Please note that all values here are machine-learned estimates of the indicated method's results, not actual calculations or measurements. Some random noise has been added.

Note that the surrogate r2SCAN meta-GGA segregation energy (dopant energy at the best interface site minus that inside the semiconductor) for Pd at an interstitial site placed at the Zn-on-Si(111) interface (remark: an idealized interface) is -1.57 eV.
This section concerns one Na atom in an interstitial position at the GdSi2/Ge(001) interface (remark: an idealized interface), whose best-site segregation energy in surrogate r2SCAN meta-GGA is -1.0 eV.
Surrogate r2SCAN meta-GGA | an interstitial Ag atom at the plane of contact between TaPt2 (relaxed from COD 1523693) and Si(001) (remark: an idealized interface) | interfacial segregation energy (energy at the preferred interface site, taking the semiconductor interior as zero) | -1.7 eV
Using surrogate r2SCAN meta-GGA, we find that the best-site segregation energy (interface minus semiconductor interior) for Ga at a site normally held by Si in the interfacial region of Ti5Si3 (Mn5Si3 type)/SiGe(001) (remark: an idealized interface) is about -0.5 eV.
Within surrogate r2SCAN meta-GGA, the best-site segregation energy (interface minus semiconductor interior) for NiSi2 on Ge(001) with substitutional Al at the interface (remark: an idealized interface) comes to about -0.6 eV.
Within surrogate r2SCAN meta-GGA, the interfacial dopant segregation energy for Sb on the Si sublattice at the interface between Au (fcc) and Si(001) (remark: an idealized interface) comes to about -1.06 eV.
For an interface between ZrGe (FeB type) and Si(001) containing a single Mo interstitial (remark: an idealized interface), the segregation energy (negative when the best interface site is more stable than a site inside the semiconductor) expected from surrogate r2SCAN meta-GGA is -2.45 eV.
Turning to the Te-on-Si substitution at an interface site in the IrSn/Si(001) stack (remark: an idealized interface), the surrogate r2SCAN meta-GGA segregation energy (dopant energy at the best interface site minus that inside the semiconductor) amounts to -1.4 eV.
The surrogate r2SCAN meta-GGA functional places the dopant segregation energy (best interface site relative to the semiconductor interior, negative if the interface is preferred) for one W atom in an interstitial position at the boundary between Si(001) and a film of Al0.6Nd0.4O1.5 (remark: an idealized interface; a learned potential made the glass) at 0.1 eV.
For reference, the surrogate r2SCAN meta-GGA best-site segregation energy (interface minus semiconductor interior) for a single vanadium interstitial at the interface between NbGe2 and Ge(110) (remark: an idealized interface) is about -2.92 eV.
Surrogate r2SCAN meta-GGA segregation energy (dopant energy at the best interface site minus that inside the semiconductor) for vanadium at an interstitial site at the junction of Ir2Si and Si(111) (remark: an idealized interface): about -1.75 eV.
Turning to an interstitial Cu atom at the plane of contact between WN and Si(110) (remark: an idealized interface), the surrogate r2SCAN meta-GGA segregation energy (best interface site versus semiconductor bulk, negative values favour pile-up) amounts to -1.2 eV.
In this work, the segregation energy (energy change on moving the dopant from inside the semiconductor to its most stable interface site) for a single P atom replacing Si at the interface between IrGe (MnP type) and Si(111) (remark: an idealized interface) at the surrogate r2SCAN meta-GGA level is about -0.51 eV.
Note on LaSi2 (ThSi2 type) on SiGe(110) with the Pd_i defect at the interface (remark: an idealized interface): best-site segregation energy with surrogate r2SCAN meta-GGA is -2.6 eV.
For Zr at an interstitial site at the CuTe/Si(001) interface (remark: an idealized interface), we find the surrogate r2SCAN meta-GGA segregation energy (final minus initial energy as the dopant leaves the semiconductor interior for the best interface site) to be -3.46 eV.
The surrogate r2SCAN meta-GGA functional places the dopant segregation energy (positive if the dopant prefers the semiconductor interior to every interface site) for the Se-on-Si substitution at the plane of contact between Er2Pt and Si(001) (remark: an idealized interface) at -3.17 eV.
